Pb$_2$SBr$_2$ (Ima2) by ML-r2SCAN+rVV10 -> bulk elastic modulus 28.2 GPa
AcHfSnSbPt3Rh4 (P4/mmm) by ML-r2SCAN meta-GGA -> bulk elastic modulus 166 GPa
PdIr$_3$Al$_8$Mn$_4$ (Pbcm) by ML-r2SCAN+rVV10 -> bulk elastic modulus 146 GPa
LaNiGa2 (Cmcm) by ML-r2SCAN+rVV10 -> bulk elastic modulus 88 GPa
CsNbTeO6 (Imma) by ML-r2SCAN meta-GGA -> bulk elastic modulus 131 GPa
Ni$_4$ZrHf$_2$Si$_4$ (Immm) by ML-r2SCAN meta-GGA -> bulk elastic modulus 186 GPa
Bi$_2$HgAc (P4/nmm) by ML-r2SCAN+rVV10 -> bulk elastic modulus 50.3 GPa
Fe$_2$Y$_6$AsTe$_3$ (C2/m) by ML-r2SCAN+rVV10 -> bulk elastic modulus 64 GPa
Ti3CaO (Cmcm) by ML-r2SCAN meta-GGA -> bulk elastic modulus 89 GPa
BaBSN (P-1) by ML-r2SCAN+D4 -> bulk elastic modulus 44.2 GPa
K2Mg3H8 (C2/m) by ML-r2SCAN meta-GGA -> bulk elastic modulus 26.7 GPa
Mo$_{16}$LaO$_{44}$ (P1) by ML-r2SCAN+U -> bulk elastic modulus 42.8 GPa
Ni$_3$La$_4$Ge (Pmm2) by ML-r2SCAN meta-GGA -> bulk elastic modulus 57 GPa
CuAgSb$_2$S$_4$ (C2/c) by ML-r2SCAN+rVV10 -> bulk elastic modulus 38.6 GPa
Zr$_3$BN$_5$ (P2/m) by ML-r2SCAN meta-GGA -> bulk elastic modulus 214 GPa
SnCu$_3$BiS$_4$ (P-42m) by ML-r2SCAN+rVV10 -> bulk elastic modulus 69 GPa
Zn$_4$SiRuO$_8$ (P-1) by ML-r2SCAN+rVV10 -> bulk elastic modulus 147 GPa
Bi$_3$Zr$_5$P (P3m1) by ML-r2SCAN meta-GGA -> bulk elastic modulus 105 GPa
GaCu$_{12}$Si$_3$ (P4/mmm) by ML-r2SCAN meta-GGA -> bulk elastic modulus 162 GPa
Zr4Nb3Si3SnC2 (P-3m1) by ML-r2SCAN meta-GGA -> bulk elastic modulus 158 GPa
Bi$_4$Ca$_6$K$_{36}$AsP$_{11}$ (P2$_1$/c) by ML-r2SCAN+rVV10 -> bulk elastic modulus 17.3 GPa
KCs$_3$Ge$_{11}$Si$_{12}$ (Pm-3n) by ML-r2SCAN+rVV10 -> bulk elastic modulus 68 GPa
CsSm2CuSe4 (Cmcm) by ML-r2SCAN meta-GGA -> bulk elastic modulus 47.6 GPa
Tc$_2$Co$_3$Eu$_2$H (P2/m) by ML-r2SCAN meta-GGA -> bulk elastic modulus 98 GPa